Estimates for ideal, clean interfaces

Compound	Theory	Remark	Result
TaIr3 (100) [Pm-3m] with a PdHg (111) [P4/mmm] overlayer	ML-r2SCAN+rVV10	-	work of separation (WoS) 3.83 J/m^2
CrSi2 (10-10) [P6_222] with a Cu3NbS4 (110) [P-43m] overlayer	ML-r2SCAN+rVV10	-	work of separation (WoS) 1.75 J/m^2
Pd13Te3 (100) [Fd-3m] with a TiC (100) [Fm-3m] overlayer	ML-r2SCAN+rVV10	-	work of separation (WoS) 2.12 J/m^2
Pd(001) on Nb2O5(100) (B-type pentoxide structure)	ML-r2SCAN+rVV10	this method failed a lab check: a work of adhesion's change between two substrates	interfacial cleavage energy 1.19 J/m^2
K (110) on a MoSi2 (101) substrate	ML-r2SCAN+rVV10	this method has passed no lab check, and failed one on pairs that react	interfacial cleavage energy 1.19 J/m^2
K2SiF6 (111) [Fm-3m] with an AlAs (110) [F-43m] overlayer	ML-r2SCAN+rVV10	-	work of separation (WoS) 0.18 J/m^2
GaSb (100) [F-43m] with a ThSe (100) [Fm-3m] overlayer	ML-r2SCAN+rVV10	this method failed a lab check: work of separation	work of separation (WoS) 1.62 J/m^2
ScS (100) [Fm-3m] with a TiN (100) [Fm-3m] overlayer	ML-r2SCAN+rVV10	-	work of separation (WoS) 0.79 J/m^2
Fm-3m Na2O(111) on P63/mmc GaSe(0001)	ML-r2SCAN+rVV10	-	work of separation (WoS) 0.29 J/m^2
Fe2B (101) [I4/mcm] with a Mo2N (100) [I4_1/amd] overlayer	ML-r2SCAN+rVV10	-	work of separation (WoS) 3.77 J/m^2
CeO2 (111) [Fm-3m] with a NaF (100) [Fm-3m] overlayer	ML-r2SCAN+rVV10	-	work of separation (WoS) 0.57 J/m^2
PtSi (011) [Pnma] with a LaZn5 (10-10) [P6/mmm] overlayer	ML-r2SCAN+rVV10	-	work of separation (WoS) 2.79 J/m^2
SrBr2 (001) [P4/n] with a Zr2InN (0001) [P6_3/mmc] overlayer	ML-r2SCAN+rVV10	this method failed a lab check: work of separation	work of separation (WoS) 0.8 J/m^2
P-3m1 MgCl2(0001) on I41/amd YVO4(100)	ML-r2SCAN+rVV10	-	work of separation (WoS) 0.26 J/m^2
Ag (111) [Fm-3m] with a Ru5Si3 (010) [Pbam] overlayer	ML-r2SCAN+rVV10	-	work of separation (WoS) 2.53 J/m^2
YMg (110) [Pm-3m] with a Sm (0001) [P6_3/mmc] overlayer	ML-r2SCAN+rVV10	-	work of separation (WoS) 1.93 J/m^2
Hf(0001) on SnO2(100) (rutile structure)	ML-r2SCAN+rVV10	this method failed a lab check: a work of adhesion's change between two substrates	interfacial cleavage energy 5.6 J/m^2
Pm-3m Ti3AlN(100) on Fm-3m Co(111)	ML-r2SCAN+rVV10	-	work of separation (WoS) 3.96 J/m^2
Pm-3m YPt3(100) on Cmcm ZrSi(010)	ML-r2SCAN+rVV10	-	work of separation (WoS) 4.67 J/m^2
Rb2HgO2 (001) [I4/mmm] with a Cu3TaSe4 (110) [P-43m] overlayer	ML-r2SCAN+rVV10	-	work of separation (WoS) 0.22 J/m^2
Ce(111) on Sr-ended SrSnO3(010) (orthorhombic perovskite structure)	ML-r2SCAN+rVV10	this method failed a lab check: a work of adhesion's change between two substrates	interfacial cleavage energy 1.54 J/m^2
Fm-3m HoTe(100) on P42/mnm Ti2N(110)	ML-r2SCAN+rVV10	-	work of separation (WoS) 2.15 J/m^2
NiGe (011) [Pnma] with a Pt2Ge3 (201) [Pnma] overlayer	ML-r2SCAN+rVV10	-	work of separation (WoS) 2.05 J/m^2
Pt (111) on an Y2Si2O7 (110) substrate	ML-r2SCAN+rVV10	this method failed a lab check: a work of adhesion's change between two substrates	interfacial cleavage energy 1.15 J/m^2
Sr2Si (001) [Pnma] with a V3B2 (110) [P4/mbm] overlayer	ML-r2SCAN+rVV10	this method failed a lab check: work of separation	work of separation (WoS) 2.45 J/m^2
Pm-3m YbPd(110) on C2/m In2Si2O7(110)	ML-r2SCAN+rVV10	this method failed a lab check: work of separation	work of separation (WoS) 2.05 J/m^2
I-4 Cu2ZnSnSe4(001) on P4/nmm ThOTe(001)	ML-r2SCAN+rVV10	-	work of separation (WoS) 0.59 J/m^2
CuTe (001) [Pmmn] with a PrCd (110) [Pm-3m] overlayer	ML-r2SCAN+rVV10	-	work of separation (WoS) 1.34 J/m^2
MoP2 (010) [Cmc2_1] with a Ti3AlN (110) [Pm-3m] overlayer	ML-r2SCAN+rVV10	-	work of separation (WoS) 4.14 J/m^2
Fm-3m InTe(111) on I41md TaP(103)	ML-r2SCAN+rVV10	-	work of separation (WoS) 1.2 J/m^2
AlGaAs2 (100) [P-4m2] [zincblende (110)] with a Ba3As2O8 (01-12) [R-3m] overlayer	ML-r2SCAN+rVV10	-	work of separation (WoS) 1.32 J/m^2
P6/mmm HfB2(11-20) on Pm-3m NdCd(100)	ML-r2SCAN+rVV10	-	work of separation (WoS) 3.49 J/m^2